Estimates from a network trained on simulations

## HfY2W2B4N3 [P-6m2]
ML-PBEsol results
estimated band gap: 0.00 eV

## Pb₃SiS₄(1 0 0) surface [Pm3̄m]
ML-r2SCAN+rVV10 results
surface energy σ: 0.24 J/m²

## SrGe2As2 [P4/nmm], (113) surface
ML-r2SCAN+rVV10 results
surface energy σ: 0.59 J/m²

## LaScMgPt2 [I-4m2], (100) surface
ML-r²SCAN results
work function Φ: 3.37 eV

## AcTiTaO6 [C2], (100) surface, from the bulk band edges
ML-r²SCAN results
ionization potential: 5.91 eV

## AlPtSi₄ [I4₁/amd]
ML-r²SCAN results
estimated band gap: 0.00 eV

## SrCa2MnZn2As4 [P-1], Zn vacancy, in the growth that favours it most
ML-r2SCAN with HSE06 band edges results
remark: further charges may be stable
defect formation energy with E_F halfway between the VBM and CBM: 0.09 eV

## CsBiTe₂ [C2/c]
ML-r2SCAN+rVV10 results
hole effective mass: 1.38 mₑ

## Gd₂ZrO₅ [Pm]
ML-r²SCAN results
hole effective mass: 2.82 mₑ

## La3Se4 on InAlAs2(110)
ML-r2SCAN with HSE06 band edges results
remark: this method failed a lab check
n-type Schottky barrier height: 0.41 eV

## junction between Ga₀.₃₁₂₅In₀.₆₈₇₅As and In₀.₂₅Al₀.₅₆₂₅Ga₀.₁₈₇₅As grown on InP(001)
ML-HSE06 + SOC results
remark: this method failed a lab check
VBM of In₀.₆₈₇₅Ga₀.₃₁₂₅As relative to In₀.₂₅Al₀.₅₆₂₅Ga₀.₁₈₇₅As: 0.26 eV

## In0.625Ga0.375As/Hg0.1875Zn0.5625Mg0.25Se on InP(001)
ML-HSE06 + SOC results
remark: this method failed a lab check
CBM of Hg₀.₁₈₇₅Zn₀.₅₆₂₅Mg₀.₂₅Se relative to In₀.₆₂₅Ga₀.₃₇₅As: 0.41 eV

## Co4GeSi7 [P-43m], (100) surface
ML-r²SCAN results
fluorine adsorption energy calculated with the r²SCAN functional: -1.23 eV

## SiRhICl₂OF₂ [P2₁2₁2₁]
ML-r2SCAN+rVV10 results
heat of formation: -1.78 eV atom⁻¹

## Pr₂Zn₃ [C222₁]
ML-r²SCAN results
bulk modulus K: 57 GPa

## Rb2PbF4 [Pbam]
ML-r²SCAN results
electron band mass: 1.00 mₑ